InSn$_{2}$Tm (110) surface (space group Fm$\bar{3}$m)
functional: an ML model of the study of adsorption in HSE06+D4 (starting from r2SCAN+rVV10's structures)
adsorption energy of O by HSE06+D4: -1.11 eV

amorphous Mg0.6Hf0.4O0.85N0.37 on monolayer MoS2
functional: ML-r2SCAN with hybrid band edges
remark: a learned potential made the glass; this method failed a lab check
electron barrier: 2.53 eV